# A fitted model's guesses for known or invented materials

1. monoclinic Hg₄Cd₂Be₃S₄O₄ [No. 15], at a temperature of 300 K: ML-r²SCAN isotopically pure lattice thermal conductivity 1.21 W/(m K)
2. SmCo2Cu3O8 [P-1], at 300 K: ML-r2SCAN+U isotopically pure lattice thermal conductivity 7.1 W/(m K)
3. trigonal BiTlBa [No. 156], temperature: 300: ML-r²SCAN mean lattice thermal conductivity with one isotope of each element at 300 K by the Boltzmann equation in r2SCAN 1.38 W/(m K)
4. tetragonal Li₂RbCsTe₂ [No. 124]: ML-r2SCAN+rVV10 mean lattice thermal conductivity with one isotope of each element at 300 K by the Boltzmann equation in r2SCAN 1.46 W/(m K)
5. orthorhombic TaSr₃Sb₃O [No. 62]: ML-r2SCAN+rVV10 mean lattice thermal conductivity with one isotope of each element at 300 K by the Boltzmann equation in r2SCAN 2.41 W/(m K)
6. rhombohedral CuGaCd₃BaP₄ [No. 148]: ML-r²SCAN mean lattice thermal conductivity with one isotope of each element at 300 K by the Boltzmann equation in r2SCAN 1.64 W/(m K)
7. triclinic Ni₃Cr₂Al₃F₂₂ [No. 2], at a temperature of 300 K: ML-r2SCAN+U isotopically pure lattice thermal conductivity 5.2 W/(m K)
8. In4Al4SbAs7 [P4/mmm], at 300 K: ML-r²SCAN isotopically pure lattice thermal conductivity 10.6 W/(m K)
9. Cs4Mn2PbF12 [I41/amd], at 300 K: ML-r2SCAN+U isotopically pure lattice thermal conductivity 0.64 W/(m K)
10. orthorhombic PtK₂Se₂ [No. 71], at a temperature of 300 K: ML-r2SCAN+rVV10 isotopically pure lattice thermal conductivity 3.3 W/(m K)
11. LiGeTe2 [P-1], at 300 K: ML-r²SCAN isotopically pure lattice thermal conductivity 0.80 W/(m K)
12. rhombohedral Rh₂RbCsS₂O₂ [No. 166], at a temperature of 300 K: ML-r²SCAN isotopically pure lattice thermal conductivity 7.7 W/(m K)
13. tetragonal TaHfInO₆ [No. 102]: ML-r2SCAN+rVV10 mean lattice thermal conductivity with one isotope of each element at 300 K by the Boltzmann equation in r2SCAN 11.9 W/(m K)
14. ScSe2 [Pnma]: ML-r2SCAN+D4 mean lattice thermal conductivity with one isotope of each element at 300 K by the Boltzmann equation in r2SCAN 2.94 W/(m K)
15. Dy4Sn4TeO17 [P-1], at 300 K: ML-r²SCAN isotopically pure lattice thermal conductivity 4.3 W/(m K)
16. orthorhombic BaNa₃As₂ [No. 71], temperature: 300: ML-r2SCAN+rVV10 mean lattice thermal conductivity with one isotope of each element at 300 K by the Boltzmann equation in r2SCAN 1.39 W/(m K)
17. trigonal Zn₂SrP₂ [No. 164]: ML-r²SCAN mean lattice thermal conductivity with one isotope of each element at 300 K by the Boltzmann equation in r2SCAN 7.3 W/(m K)
18. triclinic Y₄GeO₄ [No. 2], at a temperature of 300 K: ML-r²SCAN isotopically pure lattice thermal conductivity 4.5 W/(m K)
19. rhombohedral V₆FeSb₃O₂₄ [No. 146], at a temperature of 300 K: ML-r2SCAN+U isotopically pure lattice thermal conductivity 1.65 W/(m K)
20. monoclinic Ga₂SeS₂ [No. 9], at a temperature of 300 K: ML-r²SCAN isotopically pure lattice thermal conductivity 6.2 W/(m K)
21. orthorhombic BeBaSe₂ [No. 33], temperature: 300: ML-r2SCAN+rVV10 mean lattice thermal conductivity with one isotope of each element at 300 K by the Boltzmann equation in r2SCAN 1.47 W/(m K)
22. Cu2GaLuTe4 [P21/c]: ML-r2SCAN+rVV10 mean lattice thermal conductivity with one isotope of each element at 300 K by the Boltzmann equation in r2SCAN 1.62 W/(m K)
23. orthorhombic Ca₅Si₂As₆ [No. 55]: ML-r2SCAN+rVV10 mean lattice thermal conductivity with one isotope of each element at 300 K by the Boltzmann equation in r2SCAN 2.52 W/(m K)
24. monoclinic MnO₅P [No. 15], at a temperature of 300 K: ML-r2SCAN+U isotopically pure lattice thermal conductivity 7.6 W/(m K)